Estimates, from a fitted model

# ML-estimated band gap energy [electron volts]; ML-estimated incompressibility [GPa]; ML-estimated Debye temperature Θ_D [K]; ML-estimated atomic volume [Å³]; ML-estimated thermal conductivity [W/(m K)]
SrMgSi 0.57 46 370 25.4 2.72
Cs2Ag2GeS4 2.98 21 168 28.2 0.475
InAs0.95P0.05 0.43 59 247 27.7 12.4
Ag2HgGeS4 1.82 55 204 22.7 0.51
I0.06P1.94W3O13 2.22 65 378 13.80 4.10
Ca3K2O4 5.27 67 466 17.22 3.94
Dy4TiTe0.24Se3.76S4 0.37 66 250 23.5 0.83
Co0.95Fe0.05Br2 3.66 17 148 25.4 2.22
K2VAgTe4 0.85 16 128 33.8 0.63
ErFeRbS3 1.34 37 229 24.9 1.35
K2La2P2Se9 2.38 23 180 29.0 0.89
CaCoFeTeO7 1.66 150 484 11.18 3.77
CSrN 3.52 53 271 18.61 4.36
Zr0.2Ti0.8W2O8 3.57 80 340 16.70 3.50
Cs3Bi1.29Sb0.71Cl9 2.85 15 147 33.5 0.299
La0.1Lu1.9S3 (R-3c) 2.99 74 257 23.7 2.37
NaGe2C9N6 4.34 18 284 17.57 4.27
K2TlIn3Se6 1.95 21 157 30.0 0.58
K0.992Lu0.896Pb0.2Gd0.03S2 3.10 47 256 25.3 1.64
La2HgS4 (I-43d, No. 220) 2.25 67 226 24.4 1.05
Ba1.7Sr0.3NbBiO6 (R-3, No. 148) 2.79 120 318 15.56 1.17
KScSe2 2.43 44 277 25.8 2.75
Sr3Ga2As4 (Pnma, No. 62) 1.15 48 262 26.6 1.52
Eu0.01Ca2.99Sb2 1.31 40 240 31.5 1.45